## Cs₂Ag₂HfSe₄ (C222)
ML-r²SCAN+rVV10 shifted to the HSE06 gap results
theoretical maximum power conversion efficiency of a 0.5 μm thick solar cell from direct absorption: 2 %